Output of a DFT surrogate for real and hypothetical materials:

- trigonal AsS2 [P-3m1, trigonal]: ML-optB86b-vdW total density of states (TDOS) at E_F 0.50 per eV per atom
- tetragonal LaAu8Al4 [I4/mmm, tetragonal]: ML-r2SCAN total density of states (TDOS) at E_F 0.35 per eV per atom
- trigonal Na2C6N [P-3m1, trigonal]: ML-r2SCAN total density of states (TDOS) at E_F 0.15 per eV per atom
- tetragonal Zn5In5Bi3Sb3 [I4mm, tetragonal]: ML-r2SCAN total density of states (TDOS) at E_F 0.31 per eV per atom
- CrCu16Mo4Au7 [R-3m]: ML-r2SCAN total density of states (TDOS) at E_F 0.42 per eV per atom
- Ca20Mg9Ga3Co2Rh6 [P4/mmm]: ML-r2SCAN total density of states (TDOS) at E_F 0.52 per eV per atom
- CsTiS2 [R-3m]: ML-r2SCAN+rVV10 total density of states (TDOS) at E_F 0.34 per eV per atom
- tetragonal CrZnGa [P4/nmm, tetragonal]: ML-r2SCAN total density of states (TDOS) at E_F 0.30 per eV per atom